Machine-learning estimates for real and hypothetical materials (not calculations)

Fm-3m LuS(100) on R-3m Bi2GeTe4(0001) was studied in ML-r2SCAN+rVV10 (remark: this method failed a lab check), where its interface separation energy equals 0.88 J/m2.

The O–Zr antisite pair in Zr7MnO16 (P1) (charge: 0) was studied in ML-r2SCAN, where its E_f (close antisite pair) equals 9.10 eV.

Within ML-r2SCAN with HSE06 band edges, N(S) in Zn3Mg2SeS4 (I-4m2) (growth conditions giving the lowest defect formation energy) (remark: further charges may be stable) is found to have a formation energy for E_F in the middle of the band gap of 1.63 eV.

Within ML-r2SCAN, the AlGaN2(0001)–Ti2Ga3 interface is found to have an interface energy per unit area of 0.56 J/m2.

amorphous Ga0.5Si0.5O1.5N0.17 deposited on Ge was studied in ML-r2SCAN with hybrid band edges (remark: a learned potential made the glass; this method failed a lab check), where its E_c(Ga0.5Si0.5O1.5N0.17) - E_c(Ge) equals 2.03 eV.

The (100) surface of Bi4H18C16O9 (P-1) (from the bulk band edges) was studied in ML-r2SCAN, where its ionization energy equals 6.03 eV.

Sr3AlP3 (Imm2) was studied in ML-r2SCAN+rVV10, where its effective hole mass equals 0.80 m0.

Within ML-r2SCAN, V(O)⁰ in Sn2AlBa3O9 (P-3m1) (O-rich conditions) is found to have a formation energy of -0.08 eV.

Within ML-r2SCAN, FePaP (Pnma) is found to have an average linear thermal expansion coefficient at 300 K of 9.0 ×10⁻⁶ K⁻¹.

Within ML-r2SCAN, crystalline Nb3HfN4 on amorphous HfO2 (remark: a learned potential made the glass; this method failed a lab check) is found to have an eWF of 3.73 eV.

Within ML-r2SCAN, Mo2AlZrO6 (R-3) is found to have a formation energy from the elements of -2.61 eV atom⁻¹.

Within ML-r2SCAN, quasi-harmonic to first order, Ga11InO17 (P2/m) is found to have an average linear CTE at 300 K (r2SCAN) of 6.3 ×10⁻⁶ K⁻¹.